Output of a DFT surrogate for known or invented materials:

## Rb3SbO3 in P213
ML-HSE results
estimated minimum direct band gap with spin-orbit coupling: 4.40 eV

## Y2CuInS4 in Cmcm
ML-r²SCAN results
highest longitudinal-optic (LO) polar mode frequency: 337 cm^-1

## Fe7LuNb8O32 in C2
ML-r²SCAN results
atomisation energy per atom: 6.26 eV per atom

## C6H2NCl5 in Cc
ML-r2SCAN+rVV10 shifted to the HSE06 gap results
coefficient of direct absorption for 589 nm light: 0.0 per μm

## MgTi3Rh12 in P4/mmm
ML-r²SCAN results
interband ε_2 at 0.75 eV: 58

## Mg4In3Se in R-3m
ML-r²SCAN results
second-order elastic constant C12: 37 GPa

## (100)-oriented Sr8AgBi5 surface in I-4
ML-r2SCAN+rVV10 results
estimated surface electronic gap: 0.54 eV

## (01-12)-oriented GeMoSe4 surface in P-3m1, from the bulk band edges
ML-r2SCAN+rVV10 results
electron affinity χ: 4.83 eV

## (0001)-oriented BiCuF6 surface in P-31c
ML-r²SCAN results
tensile surface stress τ averaged over in-plane directions: -0.11 N/m

## GaMn6Sn6 in P6/mmm
ML-r²SCAN results
logarithmic volume derivative of the magnetic moment: 0.91

## Sc5In6 in Cmmm
ML-r²SCAN results
interband ε_2 at 1.5 eV: 20.5

## Mg5Mn(NO3)(OH)7F4 in P21
ML-HSE results
estimated direct band gap: 3.77 eV